A fitted model's guesses for materials that may not exist (not first-principles results)

Calculations on BaY2MgO5 (space group Pm, #6) with ML-r²SCAN+rVV10 shifted to the HSE06 gap yield a predicted E_onset − E_g of 0.613 eV.
With ML-r²SCAN shifted to the HSE06 gap, we obtain for Ta2S5 (space group Cm, #8) a predicted E_onset − E_g of 0.161 eV.
With ML-r²SCAN+rVV10 shifted to the HSE06 gap, we obtain for CaCd2NaCl8 (space group P2/m, #10) a predicted E_onset − E_g of 0.084 eV.
With ML-r²SCAN shifted to the HSE06 gap, we obtain for Ba11As4Se5 (space group P1, #1) a predicted E_onset − E_g of 0.119 eV.
Calculations on SrBi2HfO6 (space group R3, #146) with ML-r²SCAN shifted to the HSE06 gap yield a predicted E_onset − E_g of 0.095 eV.
Calculations on GaAl3Te6 (space group P21) with ML-r²SCAN+rVV10 shifted to the HSE06 gap yield a predicted E_onset − E_g of 0.445 eV.
Calculations on Ag2Pb2US6 (space group C2/m, #12) with ML-r²SCAN+rVV10 shifted to the HSE06 gap yield a predicted E_onset − E_g of 0.287 eV.
Calculations on Mg3HgCd2Sb12 (space group C2, #5) with ML-r²SCAN+rVV10 shifted to the HSE06 gap yield a predicted E_onset − E_g of 0.174 eV.
With ML-r²SCAN+U shifted to the HSE06 gap, we obtain for Mg2Zn(AlO3)2 (space group C2/m, #12) a predicted E_onset − E_g of 0.537 eV.
With ML-r²SCAN+rVV10 shifted to the HSE06 gap, we obtain for RuOF5 (space group Pna21, #33) a predicted E_onset − E_g of 0.011 eV.
With ML-r²SCAN shifted to the HSE06 gap, we obtain for K2TaO3Cl (space group I4mm, #107) a predicted E_onset − E_g of 0.992 eV.
With ML-r²SCAN+U shifted to the HSE06 gap, we obtain for Cu4NiO5 (space group Cmc21) a predicted E_onset − E_g of 0.178 eV.
Calculations on Mg3Mn5Sn2Se10 (space group P-4m2, #115) with ML-r²SCAN+rVV10 shifted to the HSE06 gap yield a predicted E_onset − E_g of 0.444 eV.
Calculations on Hg3SbBr3 (space group P-1) with ML-r²SCAN+rVV10 shifted to the HSE06 gap yield a predicted E_onset − E_g of 0.190 eV.
With ML-r²SCAN+rVV10 shifted to the HSE06 gap, we obtain for C12H26N8O10Pt (space group P-1, #2) a predicted E_onset − E_g of 0.117 eV.
With ML-r²SCAN+U shifted to the HSE06 gap, we obtain for NaInCr4O8 (space group F-43m) a predicted E_onset − E_g of 0.357 eV.
With ML-r²SCAN shifted to the HSE06 gap, we obtain for Lu2Sc6In8WN18 (space group I222, #23) a predicted E_onset − E_g of 0.213 eV.
Calculations on C12H11N5O6Te (space group C2/c) with ML-r²SCAN+rVV10 shifted to the HSE06 gap yield a predicted E_onset − E_g of 0.046 eV.
Calculations on TlBr2H (space group Pnna, #52) with ML-r²SCAN+rVV10 shifted to the HSE06 gap yield a predicted E_onset − E_g of 0.212 eV.
With ML-r²SCAN shifted to the HSE06 gap, we obtain for PSbO4 (space group I41md, #109) a predicted E_onset − E_g of 0.165 eV.
Calculations on Y2As3P3S12 (space group R32, #155) with ML-r²SCAN+rVV10 shifted to the HSE06 gap yield a predicted E_onset − E_g of 0.121 eV.
Calculations on Ho2Ge2O7 (space group P41212, #92) with ML-r²SCAN shifted to the HSE06 gap (remark: 4f levels left out) yield a predicted E_onset − E_g of 0.093 eV.
Calculations on Ca2YScTe5 (space group Cmc21, #36) with ML-r²SCAN+rVV10 shifted to the HSE06 gap yield a predicted E_onset − E_g of 0.709 eV.
With ML-r²SCAN+rVV10 shifted to the HSE06 gap, we obtain for Rb3Sr2NpTe6 (space group C2/m, #12) a predicted E_onset − E_g of 0.116 eV.
Calculations on KTl2Al3F12 (space group P-1, #2) with ML-r²SCAN shifted to the HSE06 gap yield a predicted E_onset − E_g of 0.060 eV.
With ML-r²SCAN shifted to the HSE06 gap, we obtain for Eu2Ca3H10 (space group C2/m) a predicted E_onset − E_g of 0.141 eV.
With ML-r²SCAN+rVV10 shifted to the HSE06 gap, we obtain for C6H14Bi2Br8N2O4S2 (space group P21, #4) a predicted E_onset − E_g of 0.072 eV.
Calculations on Cr3OBr7 (space group P3m1, #156) with ML-r²SCAN+U+rVV10 shifted to the HSE06 gap yield a predicted E_onset − E_g of 0.162 eV.
With ML-r²SCAN+rVV10 shifted to the HSE06 gap, we obtain for Si8H3B2Br4FeO3 (space group P-1, #2) a predicted E_onset − E_g of 0.113 eV.
With ML-r²SCAN shifted to the HSE06 gap, we obtain for Ta9As6Br2Cl3O35 (space group Cm, #8) a predicted E_onset − E_g of 0.348 eV.
Calculations on Rb2LiInP2 (space group Ibam, #72) with ML-r²SCAN+rVV10 shifted to the HSE06 gap yield a predicted E_onset − E_g of 0.170 eV.
Calculations on Cs6MoP4 (space group P63mc, #186) with ML-r²SCAN+rVV10 shifted to the HSE06 gap yield a predicted E_onset − E_g of 0.183 eV.